ML-r2SCAN meta-GGA gives ordered Sc₄ZnIn₀.₁₂₅Ga₀.₈₇₅Pd₂ (#129) an interband contribution to ε2 at 5 eV of 9.5.
ML-r2SCAN meta-GGA predicts that Cr4 Nb1 Rh1 (#123) has an interband contribution to ε2 at 5 eV of 11.7.
ML-r2SCAN+rVV10 predicts that Al1 Au10 Sr1 Ta3 (#187) has an interband contribution to ε2 at 5 eV of 7.86.
ML-r2SCAN meta-GGA gives Au8 V1 (#167) an interband contribution to ε2 at 5 eV of 5.74.
ML-r2SCAN meta-GGA gives Mg1 Na2 Y3 (#123) an interband contribution to ε2 at 5 eV of 3.14.
ML-r2SCAN+rVV10 predicts that Ba4 Cu1 Zn1 (#10) has an interband contribution to ε2 at 5 eV of 2.68.
ML-r2SCAN meta-GGA predicts that Nb6Al3ZnW6 (Immm) has an interband contribution to ε2 at 5 eV of 14.9.
ML-r2SCAN meta-GGA predicts that Al6 Ba2 Ga3 (#189) has an interband contribution to ε2 at 5 eV of 4.24.
ML-r2SCAN meta-GGA predicts that Li11 O22 Ti5 V6 (#12) has an interband contribution to ε2 at 5 eV of 2.32.
ML-r2SCAN meta-GGA predicts that Cu4 P3 Ti3 (#157) has an interband contribution to ε2 at 5 eV of 9.6.
ML-r2SCAN meta-GGA predicts that Y2Au4AsP3 (P-4m2) has an interband contribution to ε2 at 5 eV of 7.70.
ML-r2SCAN meta-GGA predicts that Al2 Ga4 Ta3 (#51) has an interband contribution to ε2 at 5 eV of 15.3.
ML-r2SCAN meta-GGA gives Ir1 S2 V2 (#127) an interband contribution to ε2 at 5 eV of 8.08.
ML-r2SCAN meta-GGA predicts that Ag1 Cu1 Mg1 Pd1 (#216) has an interband contribution to ε2 at 5 eV of 4.16.
ML-r2SCAN meta-GGA predicts that Sc5Au3 (Cmmm) has an interband contribution to ε2 at 5 eV of 6.98.
ML-r2SCAN meta-GGA predicts that Y2AuZn4Al3 (P-4m2) has an interband contribution to ε2 at 5 eV of 7.43.
ML-r2SCAN meta-GGA gives C1 Co2 Sc1 Sn2 Y1 (#8) an interband contribution to ε2 at 5 eV of 9.4.
ML-r2SCAN meta-GGA gives La2Cu4AsP3 (P-4m2) an interband contribution to ε2 at 5 eV of 8.6.
ML-r2SCAN meta-GGA predicts that Y4CuAg2Si (R-3m) has an interband contribution to ε2 at 5 eV of 6.57.
ML-r2SCAN meta-GGA predicts that Gd1 Mo6 S8 (#120) has an interband contribution to ε2 at 5 eV of 11.0.
ML-r2SCAN meta-GGA gives YSrIn (I4/mmm) an interband contribution to ε2 at 5 eV of 5.09.
ML-r2SCAN meta-GGA predicts that Ag1 Pt2 Y2 (#127) has an interband contribution to ε2 at 5 eV of 6.71.
ML-r2SCAN meta-GGA predicts that Li13Cr3 (Fd-3m) has an interband contribution to ε2 at 5 eV of 1.53.
ML-r2SCAN meta-GGA gives In1 Rh4 Zr3 (#166) an interband contribution to ε2 at 5 eV of 13.5.